Surrogate-model predictions

According to surrogate r2SCAN+rVV10, I4/mmm In(110) on P42/mnm TiO2(101) (remark: this method failed a lab check: work of separation) has a work of separation of 0.58 J/m².